A fitted model's guesses for materials that may not exist (not simulated directly):

formula & space group & functional & remark & result \\
\hline
1L-MoTe₂–a-Nb₀.₉Al₀.₁O₂.₄ interface & - & ML-r2SCAN with hybrid band edges & a learned potential made the glass; this method failed a lab check & electron barrier -0.22 eV \\
Ba3CaPd2O9 & Cm & ML-r²SCAN & without LO-TO splitting & highest zone-center phonon frequency 686 cm⁻¹ \\
GdCu2Si2 & I4/mmm & ML-PBEsol & - & resistivity at 300 K 11.5 μΩ cm \\
Sn₂VCo₃ & P6₃/mmc, #194 & ML-r²SCAN & - & bulk modulus 130 GPa \\